Surrogate-model predictions

estimated hybrid DFT (HSE06) predicts that a nearest-neighbor v_Hf–Al_Hf pair in o-HfO2 in Pca21, #29 has a binding energy (> 0 is attractive) for Al_Hf (q = 0) + v_Hf (q = 0) -> (Al_Hf-v_Hf) (q = 0) of 1.16 eV.